Surrogate-model predictions

formula  functional  work of separation W_sep [J/m²]
cubic CdS(110)/hexagonal MoS₂(0001) interface  ML-estimated r2SCAN+rVV10  0.27
cubic MgPd(111)/orthorhombic Nb₂B₃(010) interface  ML-estimated r2SCAN+rVV10  3.39
I4/mmm TiAl3(101) on Pnma Pt3Ge2(001)  ML-estimated r2SCAN+rVV10  3.29
cubic CoSi₂(111)/hexagonal Ru(101̄1) interface  ML-estimated r2SCAN+rVV10  4.56